Approximate values from a learned model for real and hypothetical materials:

melt-quenched amorphous (Te0.55Hf0.45)O2; ML-r²SCAN+rVV10 (remark: a learned potential made the glass); formation energy: -2.2 eV/atom